Surrogate-model predictions for materials that may not exist (not first-principles results):

Calculations on amorphous Bi89Ti7La4 oxide with ML-r²SCAN+rVV10 (remark: a learned potential made the glass) yield a density of 8.07 g/cm³. With ML-r²SCAN+rVV10, we obtain for C11H14I2O (C2/c) a hole mass of 4.8 m_e. Calculations on C7H10N2 (P21/c) with ML-r2SCAN yield a shear modulus of 4.87 GPa. Calculations on Zr26N27 (Fm-3m) with ML-LDA yield an estimated band gap of 0.00 eV. Calculations on Cu3Ga2Al2Mn3Si2 (Cmmm) with ML-r2SCAN yield an estimated band gap of 0.00 eV. Calculations on non-crystalline Se0.72In0.28 with ML-r²SCAN with HSE06's shift (remark: a learned potential made the glass; this method failed a lab check) yield an estimated Tauc gap of 1.31 eV. With ML-r²SCAN+rVV10 with HSE06 band edges, we obtain for tetragonal AlInAs2(100) [zincblende (110)]/tetragonal Cu2HgSiTe4(001) a valence offset (film less substrate) of -0.52 eV. Calculations on the CaHI bilayer with ML-r²SCAN+rVV10 (remark: this method failed a lab check) yield a work of separation of 0.229 J/m².